Estimated by a model fitted to DFT

Crystal; Symmetry; Case; Theory; Remark; Result
beta-trisilicon tetranitride; -; defect pair of a substitutional indium impurity at the silicon site and a substitutional phosphorus impurity at the silicon site; surrogate DFT-HSE06; -; pair binding energy (energy released on pairing) for Fermi level in the middle of the gap 0.8 eV
h-BN; P63/mmc; Al on B's site next to interstitial O; estimated DFT-HSE06; shallow levels aren't counted; (+/0) level relative to the valence band maximum 0.38 eV
m-zirconium oxide; -; defect pair of a substitutional magnesium impurity at the zirconium site and a substitutional phosphorus impurity at the zirconium site; ML-DFT-HSE06; shallow levels aren't counted; (+/-) level relative to the valence band maximum 1.39 eV
monoclinic hafnium dioxide; P21/c, #14; defect pair of a substitutional barium impurity at the hafnium site and carbon at an interstitial site; ML-predicted DFT-HSE06; -; pair binding energy (energy released on pairing) for Ba_Hf^{0} + C_i^{4+} -> (Ba_Hf-C_i)^{4+} 0.68 eV
wurtzite GaN; P63mc; Be on Ga's site next to interstitial N; ML-predicted DFT-HSE06; shallow levels aren't counted; (+/0) level relative to the valence band maximum 1.03 eV
cubic yttrium(III) oxide; Ia-3, #206; defect pair of a substitutional fluorine impurity at the oxygen site and lithium at an interstitial site; ML-estimated DFT-HSE06; -; pair binding energy (energy released on pairing) for neutral pair from neutral constituents 0.9 eV
HfSiO4; I41/amd; Al on Si's site next to B on Si's site; surrogate DFT-HSE06; shallow levels aren't counted; (0/-) level relative to the valence band maximum 1.42 eV
corundum (aluminium oxide); -; defect pair of a substitutional carbon impurity at the oxygen site and potassium at an interstitial site; surrogate DFT-HSE06; -; pair binding energy (energy released on pairing) for neutral pair from neutral constituents 5.3 eV
InGaAs2; P-4m2; F migration by the vacancy mechanism, ordered zinc-blende, on As's site, paired with a vacancy of As, charge +3; surrogate DFT-HSE06; -; migration barrier 2.32 eV
rhombohedral lanthanum aluminum oxide; R-3c, #167; defect pair of a substitutional boron impurity at the aluminum site and hydrogen at an interstitial site; estimated DFT-HSE06; -; pair binding energy (energy released on pairing) for B_Al^{0} + H_i^{-} -> (B_Al-H_i)^{-} 0.68 eV
tetragonal strontium titanium oxide; -; defect pair of a substitutional tungsten impurity at the strontium site and an oxygen vacancy; surrogate DFT-HSE06; shallow levels aren't counted; (2+/+) level relative to the valence band maximum 3.31 eV
quartz (silicon dioxide); P3221, #154; defect pair of a substitutional carbon impurity at the oxygen site and beryllium at an interstitial site; ML-estimated DFT-HSE06; -; pair binding energy (energy released on pairing) for C_O^{2-} + Be_i^{0} -> (C_O-Be_i)^{2-} 1.14 eV